compound  symmetry  theory  result
orthorhombic Ir(OH)3  P2_12_12_1, No. 19  ML-r²SCANh  static permittivity 7.2
tetragonal Ca8Cu3As16Au3  P-42m, No. 111  ML-r²SCAN  bulk modulus 63 GPa